Surrogate-model predictions

The beryllium–molybdenum complex (Be_In–Mo_In) in cubic indium oxide was studied in estimated DFT-HSE06, where its pairing energy (isolated defects minus complex) for neutral defects equals 2.21 eV.

The boron–nitrogen complex (B_Si–Nᵢ) in 4H-silicon carbide was studied in ML-DFT-HSE06, where its pairing energy (isolated defects minus complex) for Fermi energy at the valence band edge equals 2.97 eV.